ML-r²SCAN gives Ca3Sc4Al7 (C2/m) a formation energy from the elements of -0.33 eV/atom. ML-DD-r²SCANH with spin-orbit coupling gives Zn6Si2GeSe12 (C2/m) a predicted band-gap energy of 1.85 eV. ML-r²SCAN gives the crystalline Ta₃Nb/a-HfO₂ interface (remark: a learned potential made the glass; this method failed a lab check) an effective gate work function φm,eff of 3.76 eV. ML-r²SCAN+rVV10 predicts that Te₁₃H₁₃S₃O₄ (#7) has a formation energy from the elements of -0.34 eV/atom. ML-HSE06 on a learned potential's paths gives In migration by the interstitial mechanism in In26BN27 (F-43m) (charge: 2, path: the easiest) an E_mig of 1.25 eV. ML-r²SCAN on a learned potential's paths gives vacancy-mediated lanthanum self-diffusion in lanthanum dititanate (La₂Ti₂O₇) (#227) (ion charge: 3, path: the easiest) an E_mig of 2.42 eV. ML-r²SCAN gives the (001) surface of Ti2WSn (P4/mmm) a surface energy γ of 1.52 J/m². ML-r²SCAN gives the (11-1) surface of Ra2HfMgB6O14 (P1) (from the bulk band edges) an ionization potential of 6.87 eV.